Crystal  Functional  Remark  Modulus of elasticity [GPa]
amorphous Si86Ca14 oxynitride with 43% N  ML-r2SCAN+rVV10  a learned potential made the glass  128